Estimates, from a fitted model

# ML-estimated mean atomic volume [Å³]; ML-estimated bulk modulus K [GPa]; ML-estimated Debye temperature [kelvins]; ML-estimated formation enthalpy per atom [eV atom⁻¹]
Cr3Ge2H10WN2O 9.72 45.0 361 -0.29
Gd4B2O9 12.73 140 410 -3.53
BiSeBr3F6 21.8 14.5 138 -1.39
Er4P6S21 23.2 28.0 231 -0.98
Ca3TiGe2O9 11.43 144 590 -2.90
Ta3GeS6 19.34 78 295 -1.08
KAlAg2F6 13.87 59 306 -2.65
Y2As2H2S4O17 12.79 49.5 342 -1.91
Ga4Na2Se7 25.7 26.3 189 -0.93
CsPSe3 32.9 10.9 121 -0.71
CaH8Br2O4 (No. 14) 12.18 25.0 286 -1.33
Na3SeClO4 (No. 129) 16.02 32.5 311 -1.68
CH7O2Cs6SF5 19.49 15.0 155 -1.70
Ti3CuO 13.25 168 437 -1.24
Sm2SeCl4 24.5 48.7 231 -2.52
K3ReP4Cs4O2 31.0 19.3 158 -0.92
KNaSi4CoS10 22.9 26.2 268 -0.98
CuMnAs2O7 12.43 64 365 -1.47
K3Ge4Pt 28.7 26.0 210 -0.36
TeMoMnO6 13.60 60 316 -1.75
Cs3YSe3 40.2 17.6 131 -1.69
CsAsSO2 24.2 13.7 168 -1.38
BC9O2As6 17.46 27.2 290 0.20
C10H24CdCl2N4O2 9.43 13.8 291 -0.28
KDy5S8 23.9 64 268 -2.27
NaMgP3O9 11.93 67 557 -2.63
BaV6Se8 (P-1) 20.0 69 279 -1.08
PSBr9 32.4 9.1 116 -0.26
Cd0.8Zn0.2 20.5 47.5 206 0.00
Ca2FeTiSi2O9F 11.82 122 551 -3.12
LaHfAg3 21.7 80 196 -0.20
EuFe3Te4 24.7 32.2 180 -0.56